| Compound | Symmetry | Case | Method | Remark | Result |
|---|---|---|---|---|---|
| InGa3SnI7 | #2 | - | ML-DFT (r2SCAN) | - | B0 8 GPa |
| LaMnGa2Si | #107 | - | ML-DFT (r2SCAN) | - | free-carrier plasma frequency 2.9 eV |
| CsLaS2 | #194 | - | ML-hybrid DFT (HSE06) | - | predicted energy gap 3.3 eV |
| BaIn2Te4 | Cc | Cs on Ba's site | ML-hybrid DFT (HSE06) | further charges may be stable | (−/0) acceptor level above the valence band 0.1 eV |
| Cu(111) on LiTaO3(10−10) (lithium niobate structure) | - | - | ML-r2SCAN+rVV10 with HSE06 band edges | - | electron Schottky barrier 1.5 eV |
| (311) silver hexafluorotantalate surface | #225 | - | ML-r2SCAN+rVV10 | - | valence band maximum below the vacuum level 7.5 eV |
| amorphous SiO2/HfO2 with a mixed-oxide dipole layer (75% Li, 25% Ag) | - | - | ML-DFT (r2SCAN) | a learned potential made the glass; this method failed a lab check; the HfO2 is largely crystalline | threshold-voltage change (ΔVTH) -1.05 V |
| Al0.3125Ga0.6875Sb–Al0.5Ga0.5As0.5625Sb0.4375 heterointerface, pseudomorphic on InP(001) | - | - | ML-HSE06+SOC | this method failed a lab check | ΔEv (first layer relative to the second layer) 0.6 eV |